Estimated by a model fitted to DFT

With estimated r²SCAN+rVV10, we obtain for I4/mmm MoSi2(101) on P63/mmc LiO(0001) (remark: this method failed a lab check: work of separation) a work of separation W_sep of 1.14 J/m^2.

With estimated r²SCAN+rVV10, we obtain for cubic Co2MnSi (110) deposited on tetragonal Sn (110) a work of separation W_sep of 2.36 J/m^2.

With estimated r²SCAN+rVV10, we obtain for face-centered cubic Ni (110) deposited on tetragonal AgYTe2 (100) (remark: this method failed a lab check: work of separation) a work of separation W_sep of 2.04 J/m^2.

Calculations on R-3 CaSnO3(01-12) on I-42d CuInS2(101) with estimated r²SCAN+rVV10 yield a work of separation W_sep of 0.87 J/m^2.

Calculations on Im-3m K(110) on Cmcm Pd3S(001) with estimated r²SCAN+rVV10 yield a work of separation W_sep of 1.54 J/m^2.

With estimated r²SCAN+rVV10, we obtain for Fm-3m HfB12(100) on Immm K2PtS2(001) (remark: this method failed a lab check: work of separation) a work of separation W_sep of 0.46 J/m^2.

Calculations on a Ce (111) coating on CaTiO3 (001) (orthorhombic perovskite structure) with estimated r²SCAN+rVV10 (remark: this method failed a lab check: a work of adhesion's change between two substrates) yield a work of separation W_sep of 1.79 J/m^2.

With estimated r²SCAN+rVV10, we obtain for TiSi2 (001) (Cmcm) deposited on tetragonal BAsO4 (100) (remark: this method failed a lab check: work of separation) a work of separation W_sep of 1.56 J/m^2.

Calculations on P4/mmm BaNb4O6(100) on I4/mmm In(110) with estimated r²SCAN+rVV10 yield a work of separation W_sep of 1.56 J/m^2.

Calculations on hexagonal Sr (0001) deposited on rhombohedral Sb2Te3 (0001) with estimated r²SCAN+rVV10 (remark: this method failed a lab check: work of separation) yield a work of separation W_sep of 1.49 J/m^2.

Calculations on trigonal MgBr2 (0001) deposited on TiSi2-type RuAl2 (111) with estimated r²SCAN+rVV10 yield a work of separation W_sep of 0.24 J/m^2.

With estimated r²SCAN+rVV10, we obtain for orthorhombic Cu2GeTe3 (010) deposited on orthorhombic BaAg2 (011) a work of separation W_sep of 1.35 J/m^2.

Calculations on trigonal HfS2 (0001) deposited on cubic BeSe (111)A with estimated r²SCAN+rVV10 yield a work of separation W_sep of 0.44 J/m^2.

With estimated r²SCAN+rVV10, we obtain for P4/mmm MnPt(110) on Cmcm ZrGe2(010) a work of separation W_sep of 3.84 J/m^2.

Calculations on rhombohedral GeTe (11-20) deposited on skutterudite IrAs3 (110) with estimated r²SCAN+rVV10 yield a work of separation W_sep of 1.3 J/m^2.

With estimated r²SCAN+rVV10, we obtain for bcc Li (110) deposited on AlB2-type YSi2 (10-11) a work of separation W_sep of 1.51 J/m^2.

With estimated r²SCAN+rVV10, we obtain for Fm-3m Co(110) on Pm-3m SrTl(110) a work of separation W_sep of 2.21 J/m^2.

Calculations on cubic Ni3Ge (111) deposited on trigonal Sb2Te (0001) with estimated r²SCAN+rVV10 yield a work of separation W_sep of 1.53 J/m^2.

Calculations on ZrSi2-type HfGe2 (001) deposited on cubic TiRu (100) with estimated r²SCAN+rVV10 yield a work of separation W_sep of 4.54 J/m^2.

With estimated r²SCAN+rVV10, we obtain for B2 VTc (110) deposited on tetragonal Ti2N (110) a work of separation W_sep of 4.19 J/m^2.

With estimated r²SCAN+rVV10, we obtain for a Cu (001) coating on HfSi2 (101) (C49 structure) (remark: this method has passed no lab check, and failed one on pairs that react) a work of separation W_sep of 2.96 J/m^2.

With estimated r²SCAN+rVV10, we obtain for a Bi (0001) coating on MoO2 (100) (tugarinovite structure) (remark: this method has passed no lab check, and failed one on pairs that react) a work of separation W_sep of 0.57 J/m^2.

Calculations on a Co (0001) coating on B-terminated YB2 (0001) (aluminium diboride structure) with estimated r²SCAN+rVV10 (remark: this method has passed no lab check, and failed one on pairs that react) yield a work of separation W_sep of 5.61 J/m^2.

With estimated r²SCAN+rVV10, we obtain for α-V3S (101) deposited on CsCl-type LiTl (110) a work of separation W_sep of 1.86 J/m^2.